Rough figures, taken from calculations and perturbed at random

crystal  symmetry  case  method  remark  result
4H-SiC  -  carbon-site oxygen next to the oxygen interstitial  approximate hybrid DFT (HSE06)  -  binding energy (positive if they attract) (between neutral defects) 4.47 eV
diamond cubic Si  -  substitutional boron next to substitutional indium  approximate hybrid DFT (HSE06)  -  binding energy (positive if they attract) (B_Si(-1) + In_Si(0) → B_Si–In_Si(-1)) 0.35 eV
alpha-Al2O3  R-3c, #167  aluminum-site carbon next to the aluminum vacancy  approximate hybrid DFT (HSE06)  v_Al can rearrange into a lower defect  binding energy (positive if they attract) (between neutral defects) 5.37 eV
wurtzite AlN  -  aluminum-site zinc next to the aluminum vacancy  approximate hybrid DFT (HSE06)  Zn_Al–v_Al can rearrange into a lower defect; v_Al can rearrange into a lower defect  binding energy (positive if they attract) (between neutral defects) 0.8 eV
wurtzite GaN  -  gallium-site carbon next to gallium-site scandium  approximate hybrid DFT (HSE06)  -  binding energy (positive if they attract) (Fermi level at the conduction band's bottom) 0.6 eV
CuAu-I ordered In0.5Ga0.5As  -  indium-site silicon next to the gallium vacancy, ordered alloy structure  approximate hybrid DFT (HSE06)  Si_In–v_Ga(0) may not be converged; Si_In–v_Ga can rearrange into a lower defect; v_Ga can rearrange into a lower defect  binding energy (positive if they attract) (Si_In(+1) + v_Ga(-1) → Si_In–v_Ga(0)) 0.48 eV
bixbyite In2O3  Ia-3, #206  indium-site hafnium next to indium-site zirconium  approximate hybrid DFT (HSE06)  -  binding energy (positive if they attract) (Hf_In(+1) + Zr_In(+1) → Hf_In–Zr_In(+2)) 0.21 eV
wurtzite BeO  P63mc  B on Be's site next to a vacancy of O  approximate hybrid DFT (HSE06)  B_Be–v_O can rearrange into a lower defect  binding energy (positive if they attract) (B_Be(+1) + v_O(0) → B_Be–v_O(+1)) 0.1 eV
baddeleyite (ZrO2)  -  oxygen-site nitrogen next to oxygen-site nitrogen  approximate hybrid DFT (HSE06)  -  binding energy (positive if they attract) (between neutral defects) 2.46 eV
zinc-blende GaAs  F-43m  B on Ga's site next to interstitial Li  approximate hybrid DFT (HSE06)  -  binding energy (positive if they attract) (B_Ga(0) + Li_i(+1) → B_Ga–Li_i(+1)) 0.18 eV
beta-Ga2O3  C2/m, #12  gallium-site magnesium next to gallium-site magnesium  approximate hybrid DFT (HSE06)  -  binding energy (positive if they attract) (Mg_Ga(-1) + Mg_Ga(0) → Mg_Ga–Mg_Ga(-1)) -0.24 eV
baddeleyite-type HfO2  -  oxygen-site fluorine next to the hafnium vacancy  approximate hybrid DFT (HSE06)  the host may rearrange around F_O–v_Hf(0); the host may rearrange around v_Hf(-1)  binding energy (positive if they attract) (F_O(+1) + v_Hf(-1) → F_O–v_Hf(0)) 1.1 eV
rock-salt MgO  -  oxygen-site fluorine next to oxygen-site nitrogen  approximate hybrid DFT (HSE06)  F_O–N_O(+4) may not be converged; N_O(+4) may not be converged  binding energy (positive if they attract) (Fermi level at the valence band's top) -0.62 eV
h-BN  P63/mmc  Mg on B's site next to N on B's site  approximate hybrid DFT (HSE06)  -  binding energy (positive if they attract) (Mg_B(+1) + N_B(+1) → Mg_B–N_B(+2)) 1.5 eV
monoclinic ordered Hf0.5Zr0.5O2  Pc, #7  oxygen-site nitrogen next to hafnium-site silicon, ordered alloy structure  approximate hybrid DFT (HSE06)  -  binding energy (positive if they attract) (N_O(-1) + Si_Hf(0) → N_O–Si_Hf(-1)) 1.27 eV
cubic CaF2  Fm-3m, #225  calcium-site sodium next to the calcium vacancy  approximate hybrid DFT (HSE06)  Na_Ca–v_Ca(-3) may not be converged  binding energy (positive if they attract) (Fermi level at mid-gap) -1.02 eV
β-Si3N4  -  silicon-site hafnium next to silicon-site hafnium  approximate hybrid DFT (HSE06)  -  binding energy (positive if they attract) (Hf_Si(-1) + Hf_Si(-1) → Hf_Si–Hf_Si(-2)) 0.9 eV
hexagonal La2O3  -  lanthanum-site aluminum next to the lanthanum vacancy  approximate hybrid DFT (HSE06)  the host may rearrange around Al_La–v_La(-1); Al_La–v_La can rearrange into a lower defect; the host may rearrange around v_La(-1)  binding energy (positive if they attract) (Al_La(0) + v_La(-1) → Al_La–v_La(-1)) 0.03 eV
zircon (ZrSiO4)  -  oxygen-site fluorine next to zirconium-site lanthanum  approximate hybrid DFT (HSE06)  -  binding energy (positive if they attract) (F_O(+1) + La_Zr(0) → F_O–La_Zr(+1)) 0.17 eV
B4 ZnO  -  zinc-site sodium next to the lithium interstitial  approximate hybrid DFT (HSE06)  a level of Na_Zn may be missing  binding energy (positive if they attract) (Na_Zn(-1) + Li_i(+1) → Na_Zn–Li_i(0)) 0.75 eV
cubic Y2O3  Ia-3, #206  yttrium-site hafnium next to yttrium-site zirconium  approximate hybrid DFT (HSE06)  -  binding energy (positive if they attract) (Hf_Y(+1) + Zr_Y(+1) → Hf_Y–Zr_Y(+2)) -0.43 eV
2H-MoS2  P63/mmc  Re on Mo's site next to a vacancy of Mo  approximate hybrid DFT (HSE06)  the donor level of Re_Mo is probably too deep  binding energy (positive if they attract) (Re_Mo(+1) + v_Mo(-2) → Re_Mo–v_Mo(-1)) 1.37 eV
cubic ZnSe  -  selenium-site chlorine next to selenium-site chlorine  approximate hybrid DFT (HSE06)  the host may rearrange around Cl_Se–Cl_Se(0)  binding energy (positive if they attract) (Cl_Se(+1) + Cl_Se(+1) + 2 e⁻ → Cl_Se–Cl_Se(0)) 0.77 eV
zinc-blende GaP  -  phosphorus-site tellurium next to the gallium vacancy  approximate hybrid DFT (HSE06)  v_Ga can rearrange into a lower defect  binding energy (positive if they attract) (between neutral defects) 3 eV